amorphous Ti58Zr28La14 oxide / ML-r2SCAN with HSE06's shift (remark: a learned potential made the glass; this method failed a lab check) / estimated optical band gap (Tauc): 4.25 eV
amorphous Si78Nb22 oxynitride with 22% N / ML-r2SCAN with HSE06's shift (remark: a learned potential made the glass; this method failed a lab check) / estimated optical band gap (Tauc): 3.78 eV
melt-quenched amorphous Ge36Si32Se32 / ML-r2SCAN with HSE06's shift (remark: a learned potential made the glass; this method failed a lab check) / estimated optical band gap (Tauc): 1.00 eV
amorphous Al56Ba32Zr12 oxide / ML-r2SCAN with HSE06's shift (remark: a learned potential made the glass; this method failed a lab check) / estimated optical band gap (Tauc): 5.42 eV
melt-quenched amorphous Al2O3-ZrO2-B2O3 (molar ratio 40:40:20) / ML-r2SCAN with HSE06's shift (remark: a learned potential made the glass; this method failed a lab check) / estimated optical band gap (Tauc): 5.54 eV
melt-quenched amorphous Te72Se19Ga9 / ML-r2SCAN with HSE06's shift (remark: a learned potential made the glass; this method failed a lab check) / estimated optical band gap (Tauc): 0.62 eV
melt-quenched amorphous Se79As10Ge8P3 / ML-r2SCAN with HSE06's shift (remark: a learned potential made the glass; this method failed a lab check) / estimated optical band gap (Tauc): 1.60 eV
amorphous Ga80Hf15W5 oxide / ML-r2SCAN with HSE06's shift (remark: a learned potential made the glass; this method failed a lab check) / estimated optical band gap (Tauc): 4.10 eV